{"formula": "trigonal mercury(II) selenide", "sg": "P3₂21, no. 154", "case": "Eu-on-Hg substitution", "xc": "ML-hybrid DFT (HSE06)", "remark": "further charges may be stable", "transition level above valence band (+1/0) [eV]": 0.6}